ML estimates (not calculations):

According to ML-r2SCAN shifted to the HSE06 gap, Ag1 Ge1 In1 O4 (space group P4mm) has a direct optical absorption coefficient α at λ = 589 nm of 0.1 per μm. At the ML-r2SCAN+rVV10 shifted to the HSE06 gap level, Br1 O1 Sm1 (space group P4/nmm) shows a direct optical absorption coefficient α at λ = 589 nm of 0.0 per μm. According to ML-r2SCAN shifted to the HSE06 gap, Mg3 O6 P1 (space group Cmc2_1) has a direct optical absorption coefficient α at λ = 589 nm of 0.1 per μm. According to ML-r2SCAN shifted to the HSE06 gap, Ag2 F7 Mg1 P1 Zn3 (space group P4/nmm) has a direct optical absorption coefficient α at λ = 589 nm of 0.0 per μm. According to ML-r2SCAN shifted to the HSE06 gap, Al1 Au1 Se2 (space group P6_3/mmc) has a direct optical absorption coefficient α at λ = 589 nm of 0.1 per μm. According to ML-r2SCAN+rVV10 shifted to the HSE06 gap, Br7 Ge1 Pt1 Sm1 (space group P2_1/m) has a direct optical absorption coefficient α at λ = 589 nm of 0.1 per μm. According to ML-r2SCAN shifted to the HSE06 gap+SOC, As1 Bi1 Hg2 O6 (space group Cmc2_1) has a direct optical absorption coefficient α at λ = 589 nm of 0.0 per μm. According to ML-r2SCAN shifted to the HSE06 gap, SrCuOSe (space group Cmcm) has a direct optical absorption coefficient α at λ = 589 nm of 17.0 per μm. According to ML-r2SCAN+rVV10 shifted to the HSE06 gap, Al7In2AgSnTe16 (space group P1) has a direct optical absorption coefficient α at λ = 589 nm of 7.2 per μm. According to ML-r2SCAN shifted to the HSE06 gap, Be2 S8 W1 Y3 (space group P-1) has a direct optical absorption coefficient α at λ = 589 nm of 3.9 per μm. According to ML-r2SCAN+rVV10 shifted to the HSE06 gap, Sr5Sb3H (space group P63/mcm) has a direct optical absorption coefficient α at λ = 589 nm of 10.2 per μm. According to ML-r2SCAN shifted to the HSE06 gap, Al4 As4 Hg1 S1 (space group R3m) has a direct optical absorption coefficient α at λ = 589 nm of 0.5 per μm. At the ML-r2SCAN+U shifted to the HSE06 gap level, F6 La1 Ti1 (space group Immm) shows a direct optical absorption coefficient α at λ = 589 nm of 0.0 per μm. According to ML-r2SCAN shifted to the HSE06 gap, Ba1 Ca7 O40 Ti16 (space group Fmm2) has a direct optical absorption coefficient α at λ = 589 nm of 0.0 per μm. According to ML-r2SCAN+rVV10 shifted to the HSE06 gap, Cl2 Cu1 F8 (space group P-1) has a direct optical absorption coefficient α at λ = 589 nm of 0.0 per μm. At the ML-r2SCAN+rVV10 shifted to the HSE06 gap level, Ag1 Br1 Cs1 F1 (space group P-6m2) shows a direct optical absorption coefficient α at λ = 589 nm of 0.0 per μm.